Estimates, from a fitted model

# ML-estimated volume per atom [Å³]; ML-estimated shear modulus μ [GPa]; ML-estimated Debye θ [kelvin]; ML-estimated tensile modulus [GPa]; ML-estimated thermal conductivity [W/(m K)]
Bi<sub>3</sub>Br<sub>13</sub>Co<sub>4</sub>O<sub>36</sub>: 16.00 17.1 234 43.6 1.51
Sr<sub>31</sub>Ge<sub>20</sub>: 32.5 22.0 227 52 1.08
LuLa2BrO4: 18.06 38.4 296 100 3.03
Mg(CdP)2 (P-3m1): 20.8 29.9 284 77 2.30
rhombohedral Tb<sub>2</sub>Ga<sub>6</sub>Si<sub>4</sub>Pd (R-3m, #166): 19.09 43.5 332 109 20.4
Mo<sub>7</sub>Ni<sub>3</sub>Gd<sub>2</sub>Rb<sub>6</sub>O<sub>30</sub>: 16.63 24.7 300 62 1.59
AlS<sub>0.2</sub>Se<sub>0.8</sub>: 23.2 20.6 260 51 5.2
MoCu<sub>2</sub>Ce<sub>2</sub>O<sub>8</sub>: 13.46 44.4 364 118 2.13
NaGdAs<sub>2</sub>H<sub>2</sub>CO<sub>7</sub>: 12.66 22.8 332 59 1.39
PrInPd2: 20.8 31.9 214 89 21.0
PdSnF4: 14.73 20.8 248 54 2.23
Fe<sub>2</sub>TbB<sub>2</sub>: 12.00 86 470 213 24.4
ZnTi<sub>3</sub>Cs<sub>2</sub>S<sub>8</sub>: 25.3 16.2 237 42.0 0.79
hexagonal HoGePt (P-62m, #189): 18.85 59 270 156 14.4
Be<sub>3</sub>LuGe<sub>3</sub>F<sub>15</sub>: 13.56 17.1 275 41.6 1.30
V<sub>3</sub>K<sub>2</sub>Se<sub>8</sub>: 25.1 10.5 167 27.3 0.91